Crystal & Symmetry & Functional & Cohesive energy with SOC [eV/atom] \\
\hline
ZrTaAlRu & P4mm, no. 99 & ML-r²SCAN & 6.20 \\
CuCoRhS4 & Imma & ML-r²SCAN & 4.15 \\
La₂HoSn & Amm2, no. 38 & ML-r²SCAN & 4.23 \\
TcRu₂ & Cmcm, no. 63 & ML-r²SCAN & 6.21 \\
BaLaCa2Au4 & R-3m & ML-r²SCAN & 3.83 \\
SrAgPt₄ & F-43m, no. 216 & ML-r²SCAN & 4.70 \\
Li₂ZnSnS₄ & Pmn2₁, no. 31 & ML-r²SCAN & 3.46 \\
IrSrSb & P2₁/c, no. 14 & ML-r²SCAN & 4.31 \\
Mg3ScN3 & I4132 & ML-r²SCAN & 4.55 \\
SrTaH₇ & P2₁, no. 4 & ML-r²SCAN & 3.19 \\
YbIr₄Ge₈ & I4/mmm, no. 139 & ML-r²SCAN & 4.87 \\
La₆IrCu & R-3, no. 148 & ML-r²SCAN & 4.43 \\